Estimates, from a fitted model

Columns: ML-estimated bandgap [eV]; ML-estimated formation enthalpy [eV/atom]; ML-estimated static dielectric constant ε(0); ML-estimated volume per atom V₀ [Å³]
BiAgOSe₀.₃₁S₀.₆₉: 1.22 -0.70 99 18.31
SiTe2WO9: 3.68 -1.9 19.4 13.58
Rb0.75CaCs0.25Br3: 6.28 -2.3 7.1 36.3
BeMoO₃: 1.55 -2.4 11.9 9.41
Cs₃Sb₀.₅₅La₁.₄₅F₉: 6.12 -3.5 8.6 20.8
CuS₄TbZn₂: 2.14 -1.3 12.9 19.67
K₃Y₀.₉₉Nd₀.₀₁P₂O₈: 7.53 -2.9 8.9 14.71
Cu₁.₇₂₈Ba₀.₁₉₂O₀.₇₈N₀.₃: 1.43 -0.59 12.5 13.53
AgClFe₃Na₂O₁₄P₄ [C2/c]: 2.89 -2.2 8.2 12.42
H₆I₂O₆S: 4.20 -0.9 6.2 13.90
BaCs₂Se₈Sn₃: 2.02 -1.0 10.9 34.4
As₃K₄S₁₅: 2.44 -0.59 8.1 26.5
Te0.48Se0.52: 0.99 -0.03 24.2 29.2
B6Sb: 2.88 -0.11 8.7 10.14
Be₀.₃SeZn₀.₇: 3.35 -0.9 8.8 20.9
Cd(Bi15Te23)2: 0.21 -0.17 120 33.7
Rb₀.₀₄BaCu₁.₉₆GeSe₄: 1.94 -0.9 11.7 25.1
Al₀.₁Ga₀.₉N: 3.55 -0.8 9.8 11.42
Co₀.₁₁Li₀.₈₉PrO₂: 2.95 -3.0 22.6 12.35
Ba₂N₆TaV: 1.59 -1.0 21.1 15.53
RbYCdS3: 3.24 -1.7 10.9 26.6
CdH₄I₃N: 3.20 -0.48 7.0 22.6
O₇TiTm₂Zn₂: 3.59 -3.1 20.0 11.87
SnTe₀.₇O₀.₃: 0.44 -0.57 58 28.3
Na0.6Li1.4Cd3Se4O12: 4.73 -1.3 8.7 14.64
Na2Sm3HS3O3: 3.67 -2.5 14.8 17.76
K6SbPd3Br18Cl5: 1.48 -1.1 7.3 31.6
Sr0.94Mn0.37Te1.63O6: 2.63 -1.8 12.7 13.39
Ag₂Ga₂GeSe₆: 1.96 -0.49 10.6 24.3
GaRbSe₂: 2.71 -1.1 8.3 30.2
BiCsNa₂O₃: 3.12 -1.6 10.7 19.45
Cd₄In₅RbSe₁₂: 1.70 -0.73 10.6 29.0